Estimates, from a fitted model

For each compound: ML-estimated enthalpy of formation from the elements [eV/atom]; ML-estimated volume per atom [Å³]
WO$_4$ | -1.6, 14.77
TaLa$_7$S$_3$O$_{10}$ | -3.5, 17.57
Sc$_7$Li$_3$S$_{12}$ | -2.1, 19.49
CeN$_2$ | -1.3, 12.97
YGe$_2$ | -0.66, 20.6
Cmmm TeMoO4 | -1.5, 14.45
InClO | -1.7, 19.05
CdO$_2$ | -0.8, 12.43
Hf$_2$Ba$_5$N$_6$ | -1.2, 21.0
Cd$_{11}$Eu | -0.16, 22.7
CuIn$_2$ | -0.08, 19.85
Tm$_2$EuSi$_3$O$_{10}$ | -3.5, 13.01
YHo | -0.08, 31.9
YTe$_2$ | -1.3, 28.7
Nb$_2$O | -1.4, 14.04
OF | -0.08, 14.72
TaZnBiBaO$_6$ | -2.4, 13.75
WNiSr$_2$S$_6$ | -1.3, 20.8
SmIn4Ru | -0.42, 22.3
Sn2AsOF5 | -2.1, 17.01
OEu$_3$ | -1.6, 30.3
AsCl$_4$ | -0.69, 28.7
Yb$_2$Te$_3$ | -1.5, 31.7
Mo$_{1.69}$Pt$_{0.31}$ | -0.07, 15.44
I$\bar{4}$2d AsNO | -0.46, 14.75
Cd$_2$Mg$_6$GeTe$_{10}$ | -0.76, 32.3
Ag$_2$Li$_2$SO$_5$ | -1.5, 12.09
DyAgCs$_2$Cl$_6$ | -2.2, 30.6
ZrTb$_2$BaSi$_2$O$_{10}$ | -3.6, 13.89
IF$_3$ | -1.3, 17.30
SbW$_3$ | 0.24, 16.63
K3AlN2 | -0.50, 19.30